Learned estimates of DFT results for known or invented materials (not calculations):

According to ML-HSE06+SOC, the interface of Sn0.125Ge0.875 with Sn0.09375Ge0.90625 (substrate: Si0.75Ge0.25(001)) (remark: this method failed a lab check) has a barrier height for electrons going from Ge0.875Sn0.125 to Ge0.90625Sn0.09375 of 0.0 eV.
According to ML-HSE06+SOC, the interface of CdTe with InSb0.25As0.75 (substrate: InAs(001)) (remark: this method failed a lab check) has a barrier height for electrons going from CdTe to InAs0.75Sb0.25 of -1.0 eV.
At the ML-HSE06+SOC level, the interface of InAs with In0.9375Ga0.0625P0.9375Sb0.0625 (substrate: InP(110)) (remark: this method failed a lab check) shows a barrier height for electrons going from InAs to In0.9375Ga0.0625P0.9375Sb0.0625 of 0.3 eV.
According to ML-HSE06+SOC, In0.75Ga0.25As0.3125P0.6875/Al0.4375Ga0.5625As on GaAs(001) (remark: this method failed a lab check) has a barrier height for electrons going from In0.75Ga0.25As0.3125P0.6875 to Al0.4375Ga0.5625As of 0.6 eV.
At the ML-HSE06+SOC level, In0.0625Ga0.9375As/In0.5625Al0.4375P on Al0.9375Ga0.0625Sb(110) (remark: this method failed a lab check) shows a barrier height for electrons going from In0.0625Ga0.9375As to In0.5625Al0.4375P of 0.7 eV.
At the ML-HSE06+SOC level, the interface of GaSb with In0.875Ga0.125As0.1875P0.8125 (substrate: InP(001)) (remark: this method failed a lab check) shows a barrier height for electrons going from GaSb to In0.875Ga0.125As0.1875P0.8125 of -0.6 eV.
At the ML-HSE06+SOC level, GaAs0.25Sb0.75/In0.375Al0.625As0.875Sb0.125 on GaAs(001) (remark: this method failed a lab check) shows a barrier height for electrons going from GaAs0.25Sb0.75 to In0.375Al0.625As0.875Sb0.125 of 0.0 eV.
According to ML-HSE06+SOC, the interface of GaP0.125As0.875 with AlSb0.1875As0.8125 (substrate: GaAs(001)) (remark: this method failed a lab check) has a barrier height for electrons going from GaAs0.875P0.125 to AlAs0.8125Sb0.1875 of -0.1 eV.
According to ML-HSE06+SOC, the interface of Ga0.5Al0.5As with Ge0.28125Si0.71875 (substrate: Ge(110)) (remark: this method failed a lab check) has a barrier height for electrons going from Al0.5Ga0.5As to Si0.71875Ge0.28125 of -0.6 eV.
According to ML-HSE06+SOC, Al0.5Ga0.5As0.5625Sb0.4375/In0.75Al0.25P on InAs0.25P0.75(001) (remark: this method failed a lab check) has a barrier height for electrons going from Al0.5Ga0.5As0.5625Sb0.4375 to In0.75Al0.25P of -0.3 eV.
At the ML-HSE06+SOC level, GaAs0.8125P0.1875/In0.875Ga0.125As on InP(001) (remark: this method failed a lab check) shows a barrier height for electrons going from GaAs0.8125P0.1875 to In0.875Ga0.125As of -0.5 eV.
At the ML-HSE06+SOC level, the interface of In0.8125Ga0.1875As0.0625P0.9375 with AlAs (substrate: Ge(001)) (remark: this method failed a lab check) shows a barrier height for electrons going from In0.8125Ga0.1875As0.0625P0.9375 to AlAs of 0.2 eV.
According to ML-HSE06+SOC, In0.25Al0.25Ga0.5As/Ge on GaSb(001) (remark: this method failed a lab check) has a barrier height for electrons going from In0.25Al0.25Ga0.5As to Ge of -0.3 eV.
According to ML-HSE06+SOC, Hg0.625Mg0.375Se/GaSb on ZnTe(001) (remark: this method failed a lab check) has a barrier height for electrons going from Hg0.625Mg0.375Se to GaSb of 0.9 eV.
At the ML-HSE06+SOC level, the interface of In0.4375Al0.3125Ga0.25P with Al0.6875In0.3125P (substrate: GaAs(001)) (remark: this method failed a lab check) shows a barrier height for electrons going from In0.4375Al0.3125Ga0.25P to In0.3125Al0.6875P of -0.2 eV.
According to ML-HSE06+SOC, In0.625Al0.375As/GaAs0.8125P0.1875 on GaAs(001) (remark: this method failed a lab check) has a barrier height for electrons going from In0.625Al0.375As to GaAs0.8125P0.1875 of 0.2 eV.
According to ML-HSE06+SOC, the interface of MgSe0.125S0.875 with Zn0.375Cd0.625S0.9375Se0.0625 (substrate: GaAs(001)) (remark: this method failed a lab check) has a barrier height for electrons going from MgS0.875Se0.125 to Zn0.375Cd0.625S0.9375Se0.0625 of -1.1 eV.
According to ML-HSE06+SOC, the interface of In0.75Ga0.25As0.4375P0.5625 with CdSe0.75S0.25 (substrate: InP(001)) (remark: this method failed a lab check) has a barrier height for electrons going from In0.75Ga0.25As0.4375P0.5625 to CdS0.25Se0.75 of -0.2 eV.
At the ML-HSE06+SOC level, the interface of GaSb0.625As0.375 with AlSb0.75As0.25 (substrate: InP(001)) (remark: this method failed a lab check) shows a barrier height for electrons going from GaAs0.375Sb0.625 to AlAs0.25Sb0.75 of 0.3 eV.
According to ML-HSE06+SOC, the interface of In0.25Al0.75As0.75Sb0.25 with MgSe (substrate: InP(110)) (remark: this method failed a lab check) has a barrier height for electrons going from In0.25Al0.75As0.75Sb0.25 to MgSe of 0.0 eV.
According to ML-HSE06+SOC, the interface of GaSb with In0.0625Al0.9375As0.375Sb0.625 (substrate: Al0.5625Ga0.4375Sb(001)) (remark: this method failed a lab check) has a barrier height for electrons going from GaSb to In0.0625Al0.9375As0.375Sb0.625 of 0.3 eV.
At the ML-HSE06+SOC level, the interface of Si0.03125Ge0.875Sn0.09375 with GaAs (substrate: Si0.5Ge0.5(001)) (remark: this method failed a lab check) shows a barrier height for electrons going from Si0.03125Ge0.875Sn0.09375 to GaAs of 0.0 eV.
According to ML-HSE06+SOC, the interface of Ga0.625In0.375Sb with AlSb0.8125As0.1875 (substrate: In0.3125Al0.6875Sb(001)) (remark: this method failed a lab check) has a barrier height for electrons going from In0.375Ga0.625Sb to AlAs0.1875Sb0.8125 of 0.5 eV.
At the ML-HSE06+SOC level, In0.0625Ga0.9375As0.8125Sb0.1875/In0.75Ga0.25As on InP(110) (remark: this method failed a lab check) shows a barrier height for electrons going from In0.0625Ga0.9375As0.8125Sb0.1875 to In0.75Ga0.25As of -0.2 eV.